Read every value below as a machine-learned estimate of what the stated method would give, not as a calculation or measurement. Some random noise has been added.

ML-predicted r2SCAN+rVV10 | the Ni(111)/Y2O3(110) (bixbyite structure) stack with 1.4e15 atoms/cm² of C between the layers (remark: this method failed a lab check: a work of adhesion's change between two substrates) | relaxed separation work | 1.3 J/m²
When the B_i defect located at the Si(001)/Hf5Ge3 (Mn5Si3 type) boundary (remark: an idealized interface) is treated with ML-predicted r2SCAN, the segregation energy per dopant atom is -3.49 eV.
Here the relaxed work of separation for a film of Ce(001) on Ta2C(01-12) (anti-CdI2 structure) with 4.4e14 C atoms per square centimetre at the interface (remark: not checked against measurements) is given by ML-predicted r2SCAN as about 2.9 J/m2.
The work of separation after relaxation for B-type pentoxide-type Ta2O5(100) coated with Ru(0001), with a sheet density of 8.7e14 F atoms per cm² at the boundary (remark: this method failed a lab check: a work of adhesion's change between two substrates), according to ML-predicted r2SCAN+rVV10, is about 1.06 J/m2.
In the case of the Li_i defect adjacent to the La-on-Ge substitution in SiGe, ordered as zinc blende (the real alloy is random), the binding energy (drop in energy from two distant neutral defects to one neutral pair) from ML-predicted HSE06 is 2.0 eV.
For the Al3Sc(111)/ZrC(001) (rock salt structure) interface with 12.8 F atoms per square nanometre (remark: not checked against measurements), we find the ML-predicted r2SCAN relaxed work of separation to be 1.1 J/m2.
The segregation energy (dopant energy at the best interface site minus that inside the semiconductor) for one Sb atom in place of a host Si atom where CaGe meets Si(001) (remark: an idealized interface), according to ML-predicted r2SCAN, is -2.1 eV.
This section concerns a substitutional Bi atom at the interface of Si(111) with an overlayer of YGa6 (remark: an idealized interface), whose bulk-to-interface transfer energy (dopant energy at the best interface site minus that in the semiconductor) in ML-predicted r2SCAN is -0.53 eV.
Next is the vanadium interstitial at the HfGa3/Si(110) interface (remark: an idealized interface), where ML-predicted r2SCAN puts the segregation energy (best interface site versus semiconductor bulk, negative values favour pile-up) at -2.04 eV.
ML-predicted HSE06 association energy (energy released on pairing, with all species neutral) for Hf at a site normally held by Ge in the first coordination shell of the Ag_i defect in SiGe, ordered as zinc blende (the real alloy is random): 2.1 eV.
With ML-predicted HSE06, the binding energy (neutral pair relative to its separate neutral parts, positive if bound) for a pair of adjacent defects in AlAs (F-43m) comprising substitutional Bi on the As site and the Na_i defect is 0.3 eV.
ML-predicted HSE06 defect-pair binding energy for the nearest-neighbour configuration of a single Li atom replacing In and Ti occupying one In site in bixbyite In2O3 (remark: all defects neutral): 2.61 eV.
Result for the first-neighbour pair formed by a vacancy on the Zn sublattice and a single Sc atom replacing Ga in InGaZnO4, ML-predicted HSE06 level, binding energy (energy released when two neutral defects form a neutral pair): 0.3 eV.
For a system consisting of substitutional Ga on the Si site at the amorphous Ta0.7Ga0.3O2.2/Si(001) interface (remark: an idealized interface; a learned potential made the glass), the ML-predicted r2SCAN best-site segregation energy (interface minus semiconductor interior) is 0.0 eV.
For the segregation energy per dopant atom for the PdGe/Si(001) heterointerface hosting an extra Ni atom between lattice sites (remark: an idealized interface), the ML-predicted r2SCAN value is -1.64 eV.
The neutral-pair binding energy (positive when the pair is more stable than its separate neutral parts) that ML-predicted HSE06 assigns to interstitial Cu and one Ru atom in an interstitial position side by side in germanium is about 0.83 eV.
For the Au(111)/rutile-type SnO2(101) stack with P at 0.93 monolayer coverage between the layers (remark: this method failed a lab check: a work of adhesion's change between two substrates), we find the ML-predicted r2SCAN+rVV10 relaxed separation energy per unit area to be 1.4 J/m2.
